Surrogate-model predictions

## LaBi(100) (Fm-3m) on a Ta2Se3(10-1) (P21/m) substrate
surrogate r²SCAN+rVV10 results
work per unit area to separate the interface into two free surfaces: 0.63 J/m^2

## Pb(001) on Hf-ended SrHfO3(010) (orthorhombic perovskite structure)
surrogate r²SCAN+rVV10 results
remark: this method failed a lab check: a work of adhesion's change between two substrates
reversible work per unit area to separate the interface into two free surfaces: 0.63 J/m^2